Machine-learning estimates, not calculations

polar orthorhombic HfO2, yttrium on the hafnium site beside tungsten replacing a hafnium atom | ML-predicted HSE06 (remark: shallow levels aren't counted) | (-5/-7) level measured from the valence band maximum: 5.89 eV
HfZrO4 (space group Pc), Ti on Hf's site next to Zn on Zr's site, an ordered alloy | surrogate HSE06 (remark: shallow levels aren't counted) | -1/-2 charge-state transition energy above the VBM: 1.24 eV